// MgH4NF3: ML-estimated index of refraction is 1.37
// NiAg2F4: ML-estimated index of refraction is 1.77